Predictions of a model fitted to DFT for materials that may not exist (not simulated directly).

Within ML-r²SCAN+rVV10 with HSE06 band edges, I-42d CdGeAs2(100) on Cmc21 BaZnF4(010) is found to have a valence band offset Ev(CdGeAs₂) − Ev(BaZnF₄) of 4.87 eV.

Within ML-r²SCAN+rVV10 with HSE06 band edges, SrMg₂N₂(101̄1) on a silica(001) (I4̄2d) substrate is found to have a valence band offset Ev(SrMg₂N₂) − Ev(SiO₂) of 4.04 eV.

Within ML-r²SCAN+rVV10 with HSE06 band edges, lanthanum rhodate (110) on a zirconium silicate (100) substrate is found to have a valence band offset Ev(LaRhO₃) − Ev(ZrSiO₄) of 2.33 eV.

Within ML-r²SCAN+rVV10 with HSE06 band edges, ruthenium disulfide (100) on a barium stannate (100) substrate, lattice match 2 is found to have a valence band offset Ev(RuS₂) − Ev(BaSnO₃) of 0.45 eV.

beryllium oxide (101̄0) on a CaGa₄O₇(110) substrate was studied in ML-r²SCAN+rVV10 with HSE06 band edges, where its valence band offset Ev(BeO) − Ev(CaGa₄O₇) equals -0.51 eV.

Gd₃NbO₇(100) on an iron trigallide (101) substrate was studied in ML-r²SCAN+rVV10 with HSE06 band edges (remark: 4f levels left out), where its valence band offset Ev(Gd₃NbO₇) − Ev(FeGa₃) equals -3.20 eV.

Within ML-r²SCAN+rVV10 with HSE06 band edges, silver phosphate (110) on a Ba₃Nb₂O₈(011̄2) substrate is found to have a valence band offset Ev(Ag₃PO₄) − Ev(Ba₃Nb₂O₈) of 1.20 eV.

P3121 Te(10-10) on P-4m2 AlGaAs2(100) [zincblende (110)] was studied in ML-r²SCAN+rVV10 with HSE06 band edges, where its valence band offset Ev(Te) − Ev(AlGaAs₂) equals 0.58 eV.

Ba₃Nb₂O₈(0001) on a hexagonal boron nitride (0001) substrate was studied in ML-r²SCAN+rVV10 with HSE06 band edges, where its valence band offset Ev(Ba₃Nb₂O₈) − Ev(BN) equals 1.05 eV.

lithium chloride (100) on an indium phosphide (110) substrate was studied in ML-r²SCAN+rVV10 with HSE06 band edges, where its valence band offset Ev(LiCl) − Ev(InP) equals -2.76 eV.

bismuth oxide (111̄) on a tin disulfide (0001) substrate was studied in ML-r²SCAN+rVV10 with HSE06 band edges, where its valence band offset Ev(Bi₂O₃) − Ev(SnS₂) equals 1.43 eV.

Within ML-r²SCAN+rVV10 with HSE06 band edges, zirconium triselenide (001) on a copper indium diselenide (110) substrate is found to have a valence band offset Ev(ZrSe₃) − Ev(CuInSe₂) of -0.33 eV.

Within ML-r²SCAN+rVV10 with HSE06 band edges, tungsten trioxide (001) on a lead zirconate (001) substrate is found to have a valence band offset Ev(WO₃) − Ev(PbZrO₃) of -1.89 eV.

Fm-3m MgS(100) on I-42d AgInSe2(110) was studied in ML-r²SCAN+rVV10 with HSE06 band edges, where its valence band offset Ev(MgS) − Ev(AgInSe₂) equals -0.84 eV.

Within ML-r²SCAN+rVV10 with HSE06 band edges, lead chlorofluoride (001) on a cesium peroxide (011) substrate is found to have a valence band offset Ev(PbClF) − Ev(CsO) of -3.55 eV.

bismuth diselenide (101̄) on an indium phosphate (010) substrate was studied in ML-r²SCAN+rVV10 with HSE06 band edges, where its valence band offset Ev(BiSe₂) − Ev(InPO₄) equals 2.81 eV.